Predictions of a model fitted to DFT for known or invented materials

We ran ML-r2SCAN+rVV10 on Fr₃K₃MgCd₂S₆ (I4̄m2, tetragonal) and found that its valence-band hole effective mass is 2.4 m_0.
We ran ML-r²SCAN on lithium cadmium hydride (Li₂Cd₃H₈) (Cmce, orthorhombic) and found that its valence-band hole effective mass is 0.8 m_0.
When B3Sb2AsO12 (Pmn21) is calculated with ML-r2SCAN+rVV10, the valence-band hole effective mass is 4 m_0.
When Zr6SnO2F22 (P63mc) is calculated with ML-r²SCAN, the valence-band hole effective mass is 16 m_0.
When manganese titanium oxide (Mn₂TiO₇) (C2/c, monoclinic) is calculated with ML-r²SCAN, the valence-band hole effective mass is 4 m_0.
We ran ML-r²SCAN on SrSbO₃ (P2₁/c, monoclinic) and found that its valence-band hole effective mass is 0.9 m_0.
When ScPSe₂S₂ (P1̄, triclinic) is calculated with ML-r2SCAN+rVV10, the valence-band hole effective mass is 1.5 m_0.
When Rb₃Sb₂Br₉ (P3̄c1, trigonal) is calculated with ML-r2SCAN+rVV10, the valence-band hole effective mass is 0.8 m_0.
We ran ML-r²SCAN on CsLiBaP2O7 (P21/c) and found that its valence-band hole effective mass is 13 m_0.
We ran ML-r²SCAN on potassium lithium nickel oxide (KLi₂NiO₂) (I4/mmm, tetragonal) and found that its valence-band hole effective mass is 10 m_0.
We ran ML-r2SCAN+rVV10 on cesium lead iodide (Cs₃Pb₂I₇) (I4/mmm, tetragonal) and found that its valence-band hole effective mass is 0.29 m_0.
We ran ML-r2SCAN+rVV10 on cesium gallium selenide (CsGaSe₂) (R3̄m, rhombohedral) and found that its valence-band hole effective mass is 1.1 m_0.
When Ca2BrCl3 (R-3m) is calculated with ML-r2SCAN+rVV10, the valence-band hole effective mass is 1.8 m_0.
We ran ML-r²SCAN on AgIn2SbS6 (R3) and found that its valence-band hole effective mass is 1.5 m_0.
We ran ML-r²SCAN on RbPdAsS₄ (I4/mcm, tetragonal) and found that its valence-band hole effective mass is 2.6 m_0.
When C₁₆H₈F₈I₄Se₂ (P1̄, triclinic) is calculated with ML-r2SCAN+rVV10, the valence-band hole effective mass is 3.0 m_0.
When CaSO₄ (I4₁/a, tetragonal) is calculated with ML-r²SCAN, the valence-band hole effective mass is 5 m_0.
When La₃GdMg₂Se₄O₄ (C2, monoclinic) is calculated with ML-r2SCAN+rVV10, the valence-band hole effective mass is 1.1 m_0.
We ran ML-r2SCAN+rVV10 on Ba₉La₂Ce₃Th₆W₂N₂₄ (P2₁/c, monoclinic) and found that its valence-band hole effective mass is 1.4 m_0.
We ran ML-r2SCAN+rVV10 on P11H9Cl2N3O (P-1) and found that its valence-band hole effective mass is 6 m_0.
When BaAl2H8 (R-3m) is calculated with ML-r²SCAN, the valence-band hole effective mass is 1.3 m_0.
We ran ML-r²SCAN on Mg₅Sc₄Bi₂SeO₁₈ (P1̄, triclinic) and found that its valence-band hole effective mass is 5 m_0.
When zinc manganese molybdenum oxide (ZnMnMoO₆) (P4₂nm, tetragonal) is calculated with ML-r2SCAN+U, the valence-band hole effective mass is 2.3 m_0.
When HgTiTeO₆ (P3̄1c, trigonal) is calculated with ML-r²SCAN, the valence-band hole effective mass is 1.6 m_0.